These calculated values have been blurred a little, so none is exact

{"compound": "Si", "system": "migration of the N interstitial, singly negative", "method": "approximate DFT-HSE06", "migration barrier in all three dimensions [eV]": 0.76}
{"compound": "theta-Al₂O₃", "system": "complex formed by a Si dopant on an Al site and a Hf dopant on an Al site", "method": "approximate DFT-HSE06", "E_b for (Hf_Al-Si_Al)[2-] from Hf_Al[-] + Si_Al[-] (positive if bound) [eV]": 1.01}
{"compound": "GaAs", "system": "complex formed by a Sn dopant on a Ga site and a Cu dopant on a Ga site", "method": "approximate DFT-HSE06", "(0/-) acceptor level above the valence band [eV]": 0.59}
{"compound": "wurtzite AlN", "space_group": "P63mc", "system": "Be on Al's site next to Mg on Al's site", "method": "approximate DFT-HSE06", "E_b for neutral pair from neutral constituents (positive if bound) [eV]": 0.39}
{"compound": "monoclinic HfO₂", "system": "complex formed by a Ti dopant on a Hf site and a S dopant on an O site", "method": "approximate DFT-HSE06", "(0/-) acceptor level above the valence band [eV]": 3.92}
{"compound": "zinc-blende CdTe", "space_group": "F-43m", "system": "vacancy of Te next to a vacancy of Te", "method": "approximate DFT-HSE06", "(2+/0) transition level below the conduction band [eV]": 0.04}
{"compound": "cubic Y₂O₃", "system": "complex formed by a Hf dopant on an Y site and a Hf dopant on an Y site", "method": "approximate DFT-HSE06", "remark": "at or just beyond a band edge in HSE06", "(-/2-) double acceptor level above the valence band [eV]": 5.41}
{"compound": "4H-SiC", "space_group": "P63mc", "system": "C on Si's site next to interstitial N", "method": "approximate DFT-HSE06", "remark": "C_Si–N_i(0) can rearrange into a lower defect; C_Si–N_i can rearrange into a lower defect; N_i can rearrange into a lower defect", "E_b for neutral pair from neutral constituents (positive if bound) [eV]": 1.22}
{"compound": "Cu2O", "space_group": "Pn-3m", "system": "Si migration by the interstitial mechanism, cuprite, charge 0", "method": "approximate DFT-r2SCAN", "remark": "The search reached its limit of time before it had tried every likely hop, so a lower path is likelier than usual; The lowest form's or the saddle's largest moves, in the smaller cell and then in HSE06, add up to over 0.8 Å, so HSE06's value is less sure", "migration barrier in all three dimensions [eV]": 2.62}
{"compound": "HfZrO4", "space_group": "Pc", "system": "C on O's site next to Sc on Hf's site, an ordered alloy", "method": "approximate DFT-HSE06", "(+/-) transition level above the valence band [eV]": 2.69}
{"compound": "wurtzite GaN", "space_group": "P63mc", "system": "Li on Ga's site next to Sn on Ga's site", "method": "approximate DFT-HSE06", "E_b for Fermi energy at the valence band edge (positive if bound) [eV]": 0.26}
{"compound": "ZnO", "space_group": "P63mc", "system": "Ge migration by the interstitial mechanism, wurtzite, charge +2", "method": "approximate DFT-r2SCAN", "remark": "In r2SCAN a form with the displaced host atom further from the guest, or the host further rearranged, lies up to 0.3 eV below the lowest compact form", "migration barrier in the (0 0 1) plane [eV]": 1.66}
{"compound": "β-Ga2O3", "space_group": "C2/m", "system": "Al on Ga's site next to a vacancy of Ga", "method": "approximate DFT-HSE06", "remark": "Al_Ga–v_Ga(+1) can rearrange into a lower defect; Al_Ga–v_Ga can rearrange into a lower defect; v_Ga(+1) can rearrange into a lower defect; the host may rearrange around v_Ga(+1); v_Ga can rearrange into a lower defect", "E_b for (Al_Ga-Vac_Ga)[+] from Al_Ga[0] + Vac_Ga[+] (positive if bound) [eV]": -1.23}
{"compound": "alpha-quartz SiO₂", "system": "complex formed by a Sn dopant on a Si site and a Hf dopant on a Si site", "method": "approximate DFT-HSE06", "remark": "the host may rearrange around Hf_Si–Sn_Si(-1)", "E_b for Fermi energy at the conduction band edge (positive if bound) [eV]": 0.54}
{"compound": "monoclinic ZrO₂", "system": "complex formed by an O vacancy defect and a Nb dopant on a Zr site", "method": "approximate DFT-HSE06", "E_b for neutral pair from neutral constituents (positive if bound) [eV]": 0.24}
{"compound": "HfSiO₄", "space_group": "I4₁/amd", "system": "migration of the La interstitial, zircon-type, triply positive", "method": "approximate DFT-HSE06", "migration barrier along [0 0 1] [eV]": 2.06}